{"formula": "RuMo2Se4", "sg": "P-1, no. 2", "xc": "ML-HSE06", "estimated E_gap [eV]": 0.9}
{"formula": "Ca3SnBr4F4", "sg": "P4mm, no. 99", "xc": "ML-HSE06", "estimated E_gap [eV]": 3.8}
{"formula": "Ca16Zr15TiO48", "sg": "P-1, no. 2", "xc": "ML-HSE06", "estimated E_gap [eV]": 5.0}
{"formula": "Rb2PtTeO5", "sg": "P21/c, no. 14", "xc": "ML-HSE06", "estimated E_gap [eV]": 3.4}
{"formula": "Rb6Ta2Po4TeS3", "sg": "Pmm2, no. 25", "xc": "ML-HSE06", "estimated E_gap [eV]": 1.8}
{"formula": "PrPdSb", "sg": "P63/mmc, no. 194", "xc": "ML-HSE06", "remark": "4f levels left out", "estimated E_gap [eV]": 0.0}
{"formula": "NbVO4", "sg": "P2/m", "xc": "ML-GW (G0W0@r2SCAN)", "estimated E_gap [eV]": 1.2}
{"formula": "CaAcAgTe3", "sg": "Pnma, no. 62", "xc": "ML-HSE06", "estimated E_gap [eV]": 1.7}
{"formula": "CdI2", "sg": "P-3m1", "xc": "ML-HSE06+D3", "estimated E_gap [eV]": 3.2}
{"formula": "NdAlO3", "sg": "Pm-3m, no. 221", "xc": "ML-DD-r2SCANH with spin-orbit coupling", "remark": "4f levels left out", "estimated E_gap [eV]": 5.7}
{"formula": "NaMoP2O7", "sg": "P1, no. 1", "xc": "ML-HSE06", "estimated E_gap [eV]": 4.1}
{"formula": "Be3Sr4Si3O12S", "sg": "P-43n", "xc": "ML-HSE06", "estimated E_gap [eV]": 5.7}
{"formula": "Mn2Cd2Ag3Pb4Br6Cl16", "sg": "R-3m, no. 166", "xc": "ML-HSE06", "estimated E_gap [eV]": 3.4}
{"formula": "LaTi2ScS4", "sg": "P2/m, no. 10", "xc": "ML-HSE06", "estimated E_gap [eV]": 0.0}
{"formula": "Cs2HNd(BO3)2", "sg": "Pbcm, no. 57", "xc": "ML-HSE06", "remark": "4f levels left out", "estimated E_gap [eV]": 5.8}
{"formula": "Zn2CrGa9Cu9Pt2S", "sg": "P4mm, no. 99", "xc": "ML-HSE06", "estimated E_gap [eV]": 0.0}
{"formula": "SeCrIrO6", "sg": "P-1, no. 2", "xc": "ML-HSE06", "estimated E_gap [eV]": 0.9}
{"formula": "Cu2MgAl3PPd5", "sg": "P-4m2, no. 115", "xc": "ML-HSE06", "estimated E_gap [eV]": 0.0}
{"formula": "CoSiNiF10", "sg": "P-1, no. 2", "xc": "ML-HSE06", "estimated E_gap [eV]": 2.6}
{"formula": "Ca2SiTe4", "sg": "Ama2, no. 40", "xc": "ML-GW (G0W0@r2SCAN)", "estimated E_gap [eV]": 2.3}
{"formula": "Cs2UIn2Te5Pt3Se6", "sg": "P-1, no. 2", "xc": "ML-HSE06", "estimated E_gap [eV]": 1.4}
{"formula": "MnCdPtSe4", "sg": "I41/a, no. 88", "xc": "an ML model of an optimally tuned hybrid with spin-orbit coupling", "estimated E_gap [eV]": 0.9}
{"formula": "RbTeSe2S2", "sg": "Cm, no. 8", "xc": "ML-HSE06", "estimated E_gap [eV]": 1.6}
{"formula": "RaB3N3F2", "sg": "P-3", "xc": "ML-HSE06", "estimated E_gap [eV]": 5.8}